Estimated by a model fitted to DFT

compound	case	functional	result
monoclinic HfO2	interstitial N beside substitutional Ca on the Hf sublattice	ML-estimated HSE06	binding energy at E_F = mid-gap 0.59 eV
zinc-blende SiC	B_C-S_Si pair	ML-estimated HSE06	binding energy (positive if they attract) (B_C(-1) + S_Si(+2) → B_C–S_Si(+1)) 2.22 eV